Machine-learning estimates, not calculations

{"compound": "tetragonal NbAs(001) on top of tetragonal TiGa3(101)", "method": "ML-estimated r²SCAN+rVV10", "work per unit area to separate the interface into two free surfaces [J m⁻²]": 3.98}
{"compound": "cubic TiIr3(100) on top of orthorhombic YGe(010)", "method": "ML-estimated r²SCAN+rVV10", "work per unit area to separate the interface into two free surfaces [J m⁻²]": 4.15}
{"compound": "cubic LaPt2(110) on top of tetragonal TaMoN(001)", "method": "ML-estimated r²SCAN+rVV10", "work per unit area to separate the interface into two free surfaces [J m⁻²]": 1.99}
{"compound": "hexagonal Nb2AlC(0001) on top of Mn5Si3-type Y5Si3(0001)", "method": "ML-estimated r²SCAN+rVV10", "work per unit area to separate the interface into two free surfaces [J m⁻²]": 3.43}
{"compound": "K(110)/NbB(111) interface", "method": "ML-estimated r²SCAN+rVV10", "remark": "this method has passed no lab check, and failed one on pairs that react", "reversible work per unit area to separate the interface into two free surfaces [J m⁻²]": 0.98}
{"compound": "fcc Pb(100) on top of tetragonal HfO2(100)", "method": "ML-estimated r²SCAN+rVV10", "remark": "this method failed a lab check: work of separation", "work per unit area to separate the interface into two free surfaces [J m⁻²]": 0.63}
{"compound": "Co(0001)/ZrN(001) interface", "method": "ML-estimated r²SCAN+rVV10", "remark": "this method has passed no lab check, and failed one on pairs that react", "reversible work per unit area to separate the interface into two free surfaces [J m⁻²]": 2.91}
{"compound": "hexagonal Nb3Te4(10-10) on top of cubic C(100)", "method": "ML-estimated r²SCAN+rVV10", "remark": "this method failed a lab check: work of separation", "work per unit area to separate the interface into two free surfaces [J m⁻²]": 1.8}